All results below come from a machine-learned surrogate that estimates what the named method would give; none is a calculation or measurement. Some random noise has been added.

ML-estimated HSE06 hybrid DFT puts the binding energy (positive if bound) for neutral defects for a pair made of a substitutional nitrogen impurity at the silicon site and a cobalt interstitial defect (N_Si–Co_i) in zinc-blende Si0.5Ge0.5 (an ordered alloy) at 1.73 eV.
The ML-estimated r2SCAN meta-GGA result for the segregation energy (dopant energy at the best interface site minus that inside the semiconductor) of an extra aluminum atom between lattice sites at the interface between ScGa and SiGe(100) (remark: an idealized interface) is -1.3 eV.
Next is the Pt(001)/sinoite-type Si2N2O(110) stack with sulfur at 0.92 monolayer coverage between the layers (remark: not checked against measurements), where ML-estimated r2SCAN meta-GGA puts the film-substrate work of separation (including relaxation, with the impurity remaining on the surface where it is more stable) at 0.51 J m⁻².
The ML-estimated HSE06 hybrid DFT number for the binding energy (positive if they attract) (between neutral defects) of a complex of Si incorporated on the As sublattice and Sb incorporated on the B sublattice in cubic boron arsenide is 2.5 eV.
The ML-estimated HSE06 hybrid DFT result for the complex binding energy for neutral pair from neutral constituents (positive = bound) of Bi_O-Y_Al in corundum (Al₂O₃) is -0.4 eV.
Turning to tin occupying one Ge site at the interface of Ge(100) with an overlayer of Ca (remark: an idealized interface), the ML-estimated r2SCAN meta-GGA interfacial segregation energy amounts to about -0.4 eV.
The ML-estimated HSE06 hybrid DFT number for the binding energy of the complex for neutral pair from neutral constituents (positive means attraction) of substitutional indium next to substitutional yttrium (In(Si)–Y(Si)) in Si-I is 0.93 eV.
